Ba2BeN2 (I4/mmm, no. 139) was studied in ML-r2SCAN meta-GGA, where its εs equals 27.
Ba2CaCuCr2F14 (C2/c, no. 15) was studied in ML-r2SCAN+U and HSE06, where its εs equals 8.
Within ML-r2SCAN and r2SCAN+rVV10, K2CaSnP4 (Pnnm) is found to have an εs of 11.
AuCl3 (Fd-3m, no. 227) was studied in ML-r2SCAN+U and HSE06, where its εs equals 5.9.